Properties predicted by machine learning for materials that may not exist.

crystal; symmetry; system; theory; remark; result
HfOs/AlGaSb₂(110) metal-semiconductor junction; -; -; ML-r²SCAN; -; energy per unit interface area 0.88 J/m^2
DyMn9Zn7O19; F222; (103) surface; ML-r²SCAN+U+rVV10; -; surface formation energy 1.37 J/m^2
Ca₁₉.₆Si₁₄.₁Y₈.₉O₄₉.₉N₇.₅ glass; -; -; ML-r²SCAN; a learned potential made the glass; zero-frequency dielectric constant 12.6
AgGa3As2Te2; P-1; Ga migration by the interstitial mechanism, charge: 2, path: the easiest; ML-HSE06 on a learned potential's paths; -; diffusion barrier 0.58 eV